Throughout this document, values are a machine-learned model's estimates of what the named functional would produce, not calculations or measurements. Some random noise has been added.

Using estimated r2SCAN, we find that the relaxed work of adhesion for an interface holding B at a coverage of 3/4 ML between V(110) and paratellurite-type TeO2(101) (remark: not checked against measurements) is 3.1 J/m².
System: the Bi(0001)/Ti-ended 211 MAX-type Ti2AlN(0001) junction incorporating an amount of Cl equivalent to 0.43 ML (remark: not checked against measurements); functional: estimated r2SCAN; relaxed work of separation (cost per unit area of detaching the film, with the impurity on the more favourable face): 1.4 J/m2.
Based on estimated r2SCAN+rVV10, the work of separation (relaxed separated slabs minus the joined interface, per unit area, with the impurity on its preferred side) for the Au(111)/RuO2(110) (rutile structure) interface with 2.6e14 atoms/cm² of S (remark: this method has passed no lab check, and failed one on pairs that react) is estimated at 1.1 J/m2.
In estimated r2SCAN+rVV10, the relaxed interfacial work of separation associated with the Ir(111)-on-rock salt-type TaN(001) interface carrying Ti at a coverage of 0.40 ML (remark: this method has passed no lab check, and failed one on pairs that react) is 2.90 J/m2.
For PtCoO2(01-12) (delafossite structure) covered first with C at 2/3 monolayer coverage and then with Ni(111) (remark: this method has passed no lab check, and failed one on pairs that react), the relaxed adhesion energy (work per area to split the interface, minimized over which surface keeps the impurity) expected from estimated r2SCAN+rVV10 is 1.46 J/m².
For the Pd(001)/bixbyite-type In2O3(110) boundary decorated with an amount of F equivalent to 1/4 ML (remark: this method failed a lab check: a work of adhesion's change between two substrates), the estimated r2SCAN+rVV10 film-substrate work of separation (including relaxation, with the impurity remaining on the surface where it is more stable) is 1.56 J/m2.
